C9H7I2Mo (P-1) / ML-r²SCAN+rVV10 / enthalpy of formation: 0.0 eV/atom
orthorhombic RuBi4MnTiSc6 (C222) / ML-DFT-r2SCAN / enthalpy of formation: -0.6 eV/atom
Ba2HfZrNi2N6 (R-3m) / ML-DFT-r2SCAN / enthalpy of formation: -1.0 eV/atom
triclinic Sc8SbRhS6 (P1) / ML-DFT-r2SCAN / enthalpy of formation: -1.8 eV/atom
hexagonal NiRh2In3Si3 (P-62m) / ML-DFT-r2SCAN / enthalpy of formation: -0.3 eV/atom
cubic Ti12Ta3HfN4 (Pm-3m) / ML-DFT-r2SCAN / enthalpy of formation: -0.8 eV/atom
cubic Ta3Si (Pm-3n) / ML-DFT-r2SCAN / enthalpy of formation: -0.3 eV/atom
LaTaGe2 (R-3) / ML-DFT-r2SCAN / enthalpy of formation: -0.5 eV/atom
tetragonal Mn3Ta2Hf (P4/mmm) / ML-DFT-r2SCAN / enthalpy of formation: -0.1 eV/atom
monoclinic Cu3CsS2 (C2/m) / ML-DFT-r2SCAN / enthalpy of formation: -0.6 eV/atom
Tb3Fe5S2O8F20 (R-3) / ML-r²SCAN+U / enthalpy of formation: -2.9 eV/atom
tetragonal Mg6Sr6Sb3As4P (I-4) / ML-r²SCAN+rVV10 / enthalpy of formation: -1.1 eV/atom
trigonal Ti2Ta8Sc3Mg6 (P-3m1) / ML-DFT-r2SCAN / enthalpy of formation: 0.1 eV/atom
tetragonal AgHoTe2 (P-421m) / ML-r²SCAN+rVV10 / enthalpy of formation: -1.1 eV/atom
monoclinic GaMg3As6Se2S12 (C2/m) / ML-HSE06+D3 / enthalpy of formation: -0.5 eV/atom
Y5Se4 (I4/m) / ML-DFT-r2SCAN / enthalpy of formation: -1.7 eV/atom
Sc2AgGa2 (P4/mbm) / ML-DFT-r2SCAN / enthalpy of formation: -0.5 eV/atom
tetragonal RuMn2MgC (P4/mmm) / ML-DFT-r2SCAN / enthalpy of formation: -0.1 eV/atom
trigonal WLu2O6 (P321) / ML-DFT-r2SCAN / enthalpy of formation: -3.2 eV/atom
monoclinic Zn8Si4Sn15Ge4Mo (C2) / ML-DFT-r2SCAN / enthalpy of formation: 0.1 eV/atom
Hf9W4As (P63/mmc) / ML-revTPSS / enthalpy of formation: -0.2 eV/atom
monoclinic Sc2YNdO6 (P21/m) / ML-DFT-r2SCAN / enthalpy of formation: -3.8 eV/atom
tetragonal ScSiO3 (P43212) / ML-r²SCAN+rVV10 / enthalpy of formation: -3.3 eV/atom
orthorhombic Ti2SiTe2 (F222) / ML-DFT-r2SCAN / enthalpy of formation: -0.7 eV/atom